Q: What does ML-r2SCAN give for a (111)-oriented Hf2CoGa3 surface (Cm, monoclinic)?
A: The adsorption energy of C by r2SCAN is 1.55 eV.

Q: What does ML-r2SCAN+rVV10 and HSE06 give for MgC2S2O6F6 (P-1, triclinic)?
A: The static dielectric constant is 3.62.

Q: What does ML-r2SCAN give for ZnAl2SnO5 (I4mm)?
A: The static dielectric constant is 15.1.

Task: estimate the ML-r2SCAN with HSE06 band edges result for an aluminum substitutional on titanium in Y2TiO5 (Pnma, orthorhombic) (remark: further charges may be stable).
Answer: transition level above valence band (0/-1) 1.23 eV

Task: estimate the ML-r2SCAN+rVV10 with HSE06 band edges result for ML ZrSe2 on a Cu(110) electrode (remark: this method failed a lab check).
Answer: electron barrier 0.24 eV

Q: What does ML-r2SCAN+rVV10 with HSE06 band edges give for K-terminated KMgF3(001) covered by Zn(0001)?
A: The electron barrier is 4.86 eV.

Q: What does ML-r2SCAN give for Pr6Co2Cu (C2/m, monoclinic)?
A: The plasma frequency is 2.25 eV.

Task: estimate the ML-r2SCAN+rVV10 result for two-layer Bi3Te4 (remark: this method failed a lab check).
Answer: work of separation 0.332 J/m²

Task: estimate the ML-r2SCAN+rVV10 result for ML phosphorene on a Co(0001) electrode.
Answer: unrelaxed work of separation 3.27 J/m²

Q: What does ML-HSE06 on a learned potential's paths give for V_Al migration in GaAlSb2 (I-42d, tetragonal) (ion charge: 3, path: the easiest)?
A: The migration barrier is 1.78 eV.

Task: estimate the ML-r2SCAN+U and HSE06 result for monazite LaCrO4.
Answer: electronic permittivity 4.28

Q: What does ML-HSE06+SOC give for the InP/In0.6875Ga0.3125P0.3125Sb0.6875 heterojunction on a (001) In0.375Al0.625Sb substrate (remark: this method failed a lab check)?
A: The electron barrier from the first layer into the second is 0.07 eV.

Task: estimate the ML-r2SCAN+rVV10 result for a-SiAlTaON (25.4 at.% Si, 7.3 at.% Al, 5.8 at.% Ta, 32 at.% O and 29.5 at.% N) (remark: a learned potential made the glass).
Answer: formation energy -2.04 eV/atom

Task: estimate the ML-HSE06, on the structure from r2SCAN+U result for V2Si2S7 (P-1, triclinic).
Answer: electronic permittivity 5.99

Task: estimate the ML-r2SCAN+U result for Ca3Mn2O7 (Cmc21).
Answer: estimated band gap 1.60 eV

Q: What does ML-HSE06 give for Li3SbSe4 (Pmn2_1, orthorhombic)?
A: The estimated band gap is 2.49 eV.

Task: estimate the ML-r2SCAN result for FeCu2Pd8PtRh4 (C2, monoclinic).
Answer: plasma frequency 3.64 eV

Task: estimate the ML-r2SCAN result for LaRhZn2 (R-3m, rhombohedral).
Answer: plasma frequency 4.35 eV

Q: What does ML-r2SCAN+rVV10 give for Sr-terminated SrSnO3(010) covered by V(110) (remark: this method failed a lab check)?
A: The work of separation is 1.65 J/m².

Q: What does ML-r2SCAN+rVV10 give for SnSeS (Pmm2, orthorhombic)?
A: The electron effective mass is 0.34 electron masses.

Task: estimate the ML-r2SCAN+rVV10 result for RbKMoSe4 (P2_1/m, monoclinic).
Answer: bulk modulus 16.6 GPa

Task: estimate the ML-r2SCAN result for Cu alloyed with Au (T = 550 K).
Answer: free energy of segregation to grain boundaries -0.33 eV

Q: What does ML-r2SCAN give for CaY2Se2S2 (P2/m)?
A: The shear modulus is 32.3 GPa.

Q: What does ML-r2SCAN with HSE06's shift give for amorphous Ta63Al37 oxynitride with 22% N (remark: a learned potential made the glass; this method failed a lab check)?
A: The estimated Tauc gap is 3.81 eV.

Task: estimate the ML-HSE06+SOC result for InAs0.8125Sb0.1875/InAs0.0625P0.9375 on InAs(110) (remark: this method failed a lab check).
Answer: electron barrier from the first layer into the second 0.20 eV

Q: What does ML-r2SCAN+rVV10 give for a-Ge–Si–Se (10 at.% Ge, 45 at.% Si and 45 at.% Se) (remark: a learned potential made the glass)?
A: The formation energy is -0.17 eV/atom.

Task: estimate the ML-r2SCAN result for a dilute Mg solute in Cu (Fm-3m).
Answer: heat of solution from its element 0.07 eV

Task: estimate the ML-r2SCAN+rVV10 result for a (001)-oriented C4H5NO2S2 surface (P2_12_12_1, orthorhombic).
Answer: surface energy 0.17 J/m²

Q: What does ML-r2SCAN give for Mn2Au6Al (P4_2/mnm, tetragonal)?
A: The formation energy is -0.28 eV per atom.

Task: estimate the ML-r2SCAN with HSE06's shift result for amorphous In4Sb7Zr74Se15 (remark: a learned potential made the glass; this method failed a lab check).
Answer: estimated Tauc gap 2.64 eV

Q: What does an ML model of a dielectric-dependent hybrid+SOC give for the PbHfO3/BaZrO3 heterojunction on a (001) SrTiO3 substrate (remark: this method failed a lab check)?
A: The electron barrier from the first layer into the second is 0.97 eV.

Q: What does ML-r2SCAN+U give for Tl3Ni2VO6 (C2/m, monoclinic)?
A: The hole mass is 0.97 m_e.